Surrogate-model predictions

Zn(0001) on B-ended ZrB2(0001) (aluminium diboride structure)
functional: ML-r2SCAN+rVV10
remark: this method has passed no lab check, and failed one on pairs that react
reversible work per unit area to separate the interface into two free surfaces: 2.57 J m-2

Cu3Au(111) on ScPO4(100) (zircon structure)
functional: ML-r2SCAN+rVV10
remark: this method failed a lab check: a work of adhesion's change between two substrates
reversible work per unit area to separate the interface into two free surfaces: 0.57 J m-2

P-3m1 MgAl2C2(0001) on Immm CsS(010)
functional: ML-r2SCAN+rVV10
work per unit area to separate the interface into two free surfaces: 0.49 J m-2

hexagonal ZnO(0001)A/β-Ag2MoO4(111)
functional: ML-r2SCAN+rVV10
work per unit area to separate the interface into two free surfaces: 1.2 J m-2